compound  space group  case  functional  γ<sub>surf</sub> [J m-2]
SrCa15Te8S8  C2  (22-1) surface  ML-r²SCAN  0.4
Y<sub>12</sub>Te<sub>3</sub>PS<sub>2</sub>  P-62m, no. 189  (11-21) face  ML-r²SCAN  0.9
Mg<sub>2</sub>HgSe<sub>3</sub>  Cc, no. 9  (33-1) face  ML-r²SCAN+rVV10  0.5
MgZnS2  I-42d  (100) surface  ML-r²SCAN+rVV10  0.8
KSrBiAlO<sub>6</sub>  F-43m, no. 216  (111) face  ML-r²SCAN  0.9
BeAuSn  P6<sub>3</sub>mc, no. 186  (10-10) face  ML-PBEsol  0.8
Sm<sub>2</sub>Co<sub>3</sub>Ga<sub>9</sub>  Cmcm, no. 63  (130) face  ML-r²SCAN  1.4
TbAgSn  P63mc  (11-20) surface  ML-r²SCAN  1.2